Crystal  Space group  System  Functional  Surface energy [J/m²]
Y3ScO6  R-3  (11-23) surface  ML-DFT (r2SCAN)  1.43
rhombohedral La₃Ni₂B₈Ir₆C₃  R3m  (213̄1) surface  ML-DFT (r2SCAN)  1.78